Values estimated by a neural network for known or invented materials.

We ran ML-r2SCAN on Fe2O18Se5W (space group Pnma) and found that its optical permittivity ε_opt is 3.87.

We ran ML-r2SCAN+U and HSE06 on BaCoF6Ni (space group P-31c) and found that its optical permittivity ε_opt is 2.20.

We ran ML-HSE06 on AlBaInSe4 (space group Pccm) and found that its optical permittivity ε_opt is 5.23.

When MoN6NdPrW (space group I-4m2) is calculated with ML-HSE06, the optical permittivity ε_opt is 6.81.